a FeCo(110) contact to NaF(100), fit 2 was studied in ML-r2SCAN+rVV10 with HSE06 band edges (remark: this method failed a lab check), where its electron Schottky barrier equals 3.51 eV.